Machine-learning estimates, not calculations

Compound  Theory  Remark  Work of separation [J/m²]
L12 NbRh3(110) covered by L10 MnPt(001)  ML-estimated r²SCAN+rVV10  -  4.83
interface between Tl(0001) and Si-terminated A15-type V3Si(111)  ML-estimated r²SCAN+rVV10  this method has passed no lab check, and failed one on pairs that react  1.78
rhombohedral MgCN2(01-12) covered by rhombohedral RbTmO2(10-14)  ML-estimated r²SCAN+rVV10  -  0.74
interface between Au(111) and rutile-type MgF2(100)  ML-estimated r²SCAN+rVV10  this method failed a lab check: a work of adhesion's change between two substrates  0.36
trigonal Sm2O2Se(01-11) covered by trigonal Sc2C(01-11)  ML-estimated r²SCAN+rVV10  this method failed a lab check: work of separation  2.22
P6222 NbSi2(10-11) on R-3m LiPb(10-11)  ML-estimated r²SCAN+rVV10  -  1.62
bcc Ta(100) covered by tetragonal TiAl(110)  ML-estimated r²SCAN+rVV10  -  3.46
triclinic Fe3Al2Si3(001) covered by SnSe(100) [Pnma]  ML-estimated r²SCAN+rVV10  -  1.55
Fd-3m LiGa(110) on P4/mmm BaNb7O9(001)  ML-estimated r²SCAN+rVV10  -  1.15
β-Ta2N(10-10) covered by cubic LaNi2(100)  ML-estimated r²SCAN+rVV10  -  3.6
tetragonal ZnSnP2(110) covered by CsCl-type ThTe(110)  ML-estimated r²SCAN+rVV10  this method failed a lab check: work of separation  1.84
tetragonal V5Si3(101) covered by CsCl-type TmTl(111)  ML-estimated r²SCAN+rVV10  -  2.85